All values below are estimates from a machine-learned model of what the named method would give, not calculations or measurements. Some random noise has been added.

Evaluating the neutral binding energy (referenced to the two isolated neutral defects, positive if pairing is favoured) for a defect pair in CdTe with a single Zn atom replacing Cd next to a vacancy left by a missing Cd atom with surrogate HSE06 gives 0.54 eV.
The entry for a defect pair in monolayer MoSe2 with one Cr atom adsorbed on the sheet next to one Bi atom in place of a host Mo atom records the surrogate HSE06 defect binding energy (pair and separate parts all uncharged, positive means bound) as about 2.39 eV.
The surrogate HSE06 prediction for the defect-pair binding energy (all species neutral, positive for attraction) of the H interstitial adjacent to the Ru interstitial in θ-Al2O3 is 1.8 eV.
The value we adopt for the surrogate HSE06 defect binding energy (pair and separate parts all uncharged, positive means bound) of C occupying one Ti site and vanadium at an interstitial site on neighbouring sites in tetragonal SrTiO3 is 3.3 eV.
Property: pair binding energy (energy of the isolated neutral defects minus that of the neutral pair); system: substitutional Cl on the Se site directly beside the Cr interstitial in zinc-blende ZnSe; surrogate HSE06 value: 0.7 eV.
